Surrogate-model predictions

{"formula": "Cmcm ZrSi(001) on P-6m2 MoP(0001)", "xc": "ML-estimated r2SCAN+rVV10", "work of interfacial separation [J/m2]": 4.04}